Properties predicted by machine learning for materials that may not exist

Task: estimate the ML-r²SCAN with hybrid band edges result for an a-Y0.6Si0.4O1.7/4H-SiC stack (remark: a learned potential made the glass; this method failed a lab check).
Answer: conduction band offset of Y0.6Si0.4O1.7 with respect to 4H-SiC 1.3 eV

Task: estimate the ML-r2SCAN result for hexagonal Cu3Pb in P63/mmc, No. 194.
Answer: ρ(300 K) 12 μΩ cm

Task: estimate the ML-r²SCAN+rVV10 with HSE06 band edges result for Pt (001) on a berlinite-structured AlPO4 (10−12) substrate.
Answer: barrier height ΦBn 3.7 eV

Task: estimate the ML-r2SCAN result for tetragonal BaPt2As4 in I41/a, No. 88.
Answer: average linear thermal expansion coefficient at 300 K 9 ×10⁻⁶ K⁻¹